Note: every value here is a machine-learned estimate of the named method's result; none was calculated or measured. Some random noise has been added.

At the ML-estimated HSE06 level, the defect binding energy (pair and separate parts all uncharged, positive means bound) for Br at a site normally held by Si paired with substitutional Cl on the Si site at nearest-neighbour distance in Si is about 2.4 eV.
Entry for the nearest-neighbour pair of As at a site normally held by Si and the Re-on-Si substitution in SiGe, ordered as zinc blende (the real alloy is random) (remark: all defects neutral): ML-estimated HSE06 defect-pair binding energy = 1.4 eV.
This section concerns a pair of adjacent defects in silicon comprising interstitial Zn and an extra N atom between lattice sites, whose pair binding strength (energy by which the neutral pair lies below its separate neutral constituents) in ML-estimated HSE06 is 2.21 eV.
When an interstitial Nb atom bound to the Si2V cluster in germanium is treated with ML-estimated HSE06, the incremental binding energy (separate cluster and interstitial minus the combined complex, all neutral) is 3.62 eV.
For silicon containing an extra Hf atom between lattice sites attached to a vacancy decorated with four B on adjacent substitutional sites, we find the ML-estimated HSE06 capture energy (drop in energy on adding one neutral interstitial to the neutral cluster) to be about 4.9 eV.
The neutral-state binding energy that ML-estimated HSE06 assigns to the 1NN complex of vanadium on a host lattice site with substitutional Be on the Si site in Si (Fd-3m) is 1.7 eV.
The neutral complex binding energy obtained with ML-estimated HSE06 for a pair of adjacent defects in SiGe comprising a single Sc interstitial and substitutional Zn on the Ge site is 2.2 eV.
For the complex formed when the C_i defect joins a vacancy with four As on neighbouring lattice sites in Ge (Fd-3m), the ML-estimated HSE06 trapping energy (energy released when the neutral cluster binds one more neutral interstitial) is 0.51 eV.
When one Cr atom in place of a host Si atom in the first coordination shell of a single Pd atom replacing Si in silicon is treated with ML-estimated HSE06, the neutral complex binding energy is about 0.9 eV.
For one Ta atom in an interstitial position attached to the In3V cluster in germanium, ML-estimated HSE06 gives the trap binding energy (last interstitial only, all species neutral, positive if trapped) as 1.7 eV.
Turning to a single P3V defect in Ge (Fd-3m) with an extra Al atom between lattice sites attached (remark: all defects neutral), the ML-estimated HSE06 interstitial-to-cluster binding energy amounts to 4.9 eV.
The predicted pair stabilization energy (energy saved by combining two neutral defects into a neutral complex) for the nearest-neighbour pair of an interstitial C atom and Mo occupying one Ge site in Ge, using ML-estimated HSE06, is 3.0 eV.
The short answer is that the ML-estimated HSE06 defect-pair binding energy (all species neutral, positive for attraction) for SiGe (F-43m) containing interstitial Al and the La-on-Si substitution as nearest neighbours is about 2.8 eV.
For interstitial S held at the dopant-decorated vacancy Ga4V in germanium, we find the ML-estimated HSE06 incremental binding energy (separate cluster and interstitial minus the combined complex, all neutral) to be 6.2 eV.
With exchange and correlation described by ML-estimated HSE06, the total association energy (energy released when the vacancy and all dopants come together, all species neutral) for the vacancy-centred MgAl2V cluster in Si is 4.55 eV.
In ML-estimated HSE06, the vacancy-dopant cluster binding energy (amount by which the neutral cluster lies below all its isolated neutral parts) associated with a monovacancy with two P and one S substituted in its first shell in Ge (Fd-3m) is about 4.9 eV.
